Estimated by a model fitted to DFT

2H-WSe2 (P6_3/mmc, hexagonal), manganese–boron defect pair (Mn_i–B_W)
functional: surrogate HSE
remark: shallow levels aren't counted
(0/+1) donor level above the valence band: 0.06 eV

β-Ga2O3, carbon–tin defect pair (C_i–Sn_Ga)
functional: ML-estimated HSE
remark: shallow levels aren't counted
(+1/+2) double donor level above the valence band: 2.82 eV